Estimates from a network trained on simulations for materials that may not exist.

Q: What does ML-r2SCAN+rVV10 give for LaAg2Pt6Rh3(11-20) surface (P-62m)?
A: The WF is 4.6 eV.

Task: estimate the ML-r²SCAN result for Ca2IrO3(10-12) surface (P63/mmc).
Answer: WF 3.2 eV

Task: estimate the ML-r²SCAN result for Zn3Sn(110) surface (Fm-3m).
Answer: WF 4.3 eV

Q: What does ML-r²SCAN give for the (100) surface of Zr4GeAl (P4/mcc)?
A: The WF is 3.8 eV.

Task: estimate the ML-r²SCAN result for the (01-12) surface of Mg2Ga3Bi (P-3m1).
Answer: WF 3.9 eV

Q: What does ML-r²SCAN give for Zr6MnZn5(102) surface (P4/mmm)?
A: The WF is 3.9 eV.

Task: estimate the ML-r²SCAN result for Y4Sc2Ga3Ni6(21-30) surface (P63/mmc).
Answer: WF 3.4 eV

Task: estimate the ML-PBEsol result for the (201) surface of SrRhSi (P213).
Answer: WF 3.4 eV